Estimated by a model fitted to DFT

Within surrogate HSE06, the Mn–Y complex (Mn_{Al}–Y_{Al}) in sapphire (aluminum(III) oxide) (remark: shallow levels aren't counted) is found to have a (0/−) level's depth below the conduction band minimum of 4.49 eV.